Co3Pd(0001) in P63/mmc
functional: an ML model of the study of adsorption in HSE06 (starting from r2SCAN's structures)
hydrogen adsorption energy calculated with the HSE06 hybrid functional: -0.57 eV

HfRh3 in Pm-3m, Hf and Rh on each other's sites, charge: 0
functional: ML-r2SCAN meta-GGA
antisite pair formation energy (nearby sites): 2.56 eV